Rough figures, taken from calculations and perturbed at random.

The value we adopt for the approximate DFT-r2SCAN binding energy (positive if they attract) (As_Si(+1) + C_i(0) → As_Si–C_i(+1)) of a pair made of an arsenic substitutional on silicon and the carbon self-interstitial in 4H-silicon carbide (P6$_3$mc) is 0.14 eV.
Applied to a pair made of a silicon substitutional on aluminum and a titanium substitutional on aluminum in α-aluminum oxide, approximate DFT-r2SCAN gives the transition level above valence band (-3/-4) as about 7.8 eV.
We report the approximate DFT-HSE06 migration barrier (in all three dimensions) for interstitial ruthenium diffusion in cubic indium(III) oxide (Ia-3, bixbyite, +2 charge state) (remark: At the highest saddle the closed shell isn't the lowest electronic state; If the spin changes on the way, to 2 unpaired electrons, the barrier in r2SCAN could be as low as 2.16 eV) as 2.77 eV.
The table lists the approximate r²SCAN+rVV10 unrelaxed work of separation for the Tl(10-10)/single-layer PtS$_2$ contact as about 0.69 J/m².
Going by approximate DFT-r2SCAN, the segregation energy at the deepest site for Rh in Mo at 400 K should be -2.0 eV.
The approximate r²SCAN (Ansatz, on VASP's structure) value of the segregation energy from the bulk for Ga_Si at the a-Zr$_{0.50}$Si$_{0.50}$/Si contact (plane 2, site 3, 4 Si neighbours, sample 1) is -0.70 eV.
What does approximate DFT-r2SCAN give for the segregation energy (from the interior of In0.25Ga0.75As) of B replacing Ga or In at the interface of In$_{0.25}$Ga$_{0.75}$As grown on GaAs(001) (1.56 × 10¹⁴ atoms per square centimeter)? about 0.0 eV.
Our approximate DFT-HSE06 estimate of the metastable transition level above valence band (-1/-2) for Ge on Zr's site next to a vacancy of Zr in monoclinic ZrO2 (P21/c) (remark: the host may rearrange around Ge_Zr–v_Zr(-2)) is about 1.23 eV.
We consider a pair made of a silicon vacancy and lithium in an interstitial position in quartz (silica) (P3$_2$21) (remark: the atom fills the vacancy; v_Si–Li_i(-3) may not be converged; v_Si(-4) may not be converged), for which the approximate PBE0 binding energy (positive if they attract) (v_Si(-4) + Li_i(+1) → v_Si–Li_i(-3)) is about 5.8 eV.
Approximate r²SCAN+rVV10 with HSE06 band edges valence offset (film less substrate) for La$_2$SiO$_5$(100) on top of SrCl$_2$(110): about 0.3 eV.
In the case of Zn_Ge or Zn_Si at the Ge/Si$_{0.25}$Ge$_{0.75}$(001) heterointerface (1.59 × 10¹⁴ atoms per square centimeter) (remark: the alloy is an ordered stand-in), the segregation energy (from the interior of Si0.25Ge0.75) from approximate DFT-HSE06 is -0.05 eV.
The table lists the approximate r²SCAN (Ansatz, on a learned potential's structure, mesh ang: 32) segregation energy per defect for a (10-15) grain boundary in ruthenium with carbon filling interstices 1 and 3 and oxygen replacing the host atom at the crowded site as -1.25 eV.
For TlCl(110) on top of Y$_2$O$_3$(110), approximate r²SCAN+rVV10 with HSE06 band edges gives the conduction offset (film less substrate) as -2.3 eV.
